ML estimates for known or invented materials:

Formula & Functional & Valence offset (film less substrate) [eV] \\
\hline
Fm-3m RbI(100) on I41/a SrAu2O4(100) & ML-r2SCAN+rVV10 with HSE06 band edges & -0.2 \\
film of MgO(100) [Fm-3m] on AlP(110) [F-43m] & ML-r2SCAN+rVV10 with HSE06 band edges & -2.0 \\